amorphous Si31Hf26Al23Zr20 oxynitride with 19% N / ML-r2SCAN meta-GGA (remark: a learned potential made the glass) / zero-frequency dielectric constant: 13.1
amorphous Al71Te19Sc10 oxynitride with 45% N / ML-r2SCAN meta-GGA (remark: a learned potential made the glass) / zero-frequency dielectric constant: 13.0
glassy Se₀.₇₆Ge₀.₁₅Si₀.₀₉ / ML-r2SCAN meta-GGA (remark: a learned potential made the glass) / zero-frequency dielectric constant: 7.11
glassy Pb₀.₉₅Zr₀.₀₅O₁.₀₅ / ML-r2SCAN meta-GGA (remark: a learned potential made the glass) / zero-frequency dielectric constant: 19.5
amorphous La72Sc28 oxide / ML-r2SCAN meta-GGA (remark: a learned potential made the glass) / zero-frequency dielectric constant: 25.2
glassy bismuth zirconium magnesium hafnium oxynitride (Bi₀.₄₅Zr₀.₂₆Mg₀.₂₁Hf₀.₀₈O₁.₂₉₉N₀.₁₇₇) / ML-r2SCAN meta-GGA (remark: a learned potential made the glass) / zero-frequency dielectric constant: 23.3
amorphous Zr39Hf32Ti19Ge10 oxide / ML-r2SCAN meta-GGA (remark: a learned potential made the glass) / zero-frequency dielectric constant: 20.6
glassy silicon titanium oxynitride (Si₀.₅₃Ti₀.₄₇O₀.₈N₀.₈) / ML-r2SCAN meta-GGA (remark: a learned potential made the glass) / zero-frequency dielectric constant: 15.3